compound, functional, remark, result
Cs2TeBr6(100) covered by ZnF2(100), ML-r²SCAN+rVV10 with HSE06 band edges, -, VBM of ZnF2 relative to Cs2TeBr6 -3.80 eV
W0.94Ge0.06Ox glass, ML-r²SCAN+rVV10, a learned potential made the glass, density 5.28 g/cm3
single-layer BiOI supported on As(01-12), ML-r²SCAN+rVV10 with HSE06 band edges, this method failed a lab check, n-type barrier height -0.21 eV
LaScO3/SrSn0.5Ti0.5O3 grown on BaSn0.25Ti0.75O3(001), an ML model of a dielectric-dependent hybrid+SOC, this method failed a lab check, VBM of LaScO3 relative to SrSn0.5Ti0.5O3 0.26 eV